Surrogate-model predictions for known or invented materials:

We ran ML-HSE06 hybrid DFT on S$_\text{i}$ in Sr$_{2}$ZnHfS$_{5}$ [Cmc2$_{1}$, no. 36] (remark: further charges may be stable) and found that its ε(0/−1) − E$_{v}$ is 1.8 eV.

When N$_\text{Te}$ in SrGeTeO$_{6}$ [P312, no. 149] is calculated with ML-HSE06 hybrid DFT (remark: further charges may be stable), the ε(0/−1) − E$_{v}$ is 2.4 eV.

When H$_\text{i}$ in SbAsTe$_{3}$ [C2/m, no. 12] is calculated with ML-r2SCAN+rVV10 with HSE06 band edges (remark: further charges may be stable), the ε(0/−1) − E$_{v}$ is 0.3 eV.

We ran ML-HSE06 hybrid DFT on vanadium incorporated on the hafnium sublattice in zircon-type HfSiO$_{4}$ (remark: further charges may be stable) and found that its ε(0/−1) − E$_{v}$ is 2.6 eV.

We ran ML-r2SCAN with HSE06 band edges on V$_\text{Mg}$ in Sr$_{5}$Ca$_{3}$Mg$_{2}$SiGe$_{4}$ [P$\bar{1}$, no. 2] (remark: further charges may be stable) and found that its ε(0/−1) − E$_{v}$ is 0.1 eV.

We ran ML-HSE06 hybrid DFT on C$_\text{Ta}$ in Mg$_{2}$TaN$_{3}$ [C2/m, no. 12] (remark: further charges may be stable) and found that its ε(0/−1) − E$_{v}$ is 0.7 eV.

We ran ML-r2SCAN with HSE06 band edges on B$_\text{Be}$ in Sr$_{4}$MgBe$_{7}$S$_{12}$ [Cc, no. 9] (remark: further charges may be stable) and found that its ε(0/−1) − E$_{v}$ is 3.3 eV.

We ran ML-r2SCAN+rVV10 with HSE06 band edges on V on Mo's site in MoS2 [P63/mmc] (remark: further charges may be stable) and found that its ε(0/−1) − E$_{v}$ is 0.1 eV.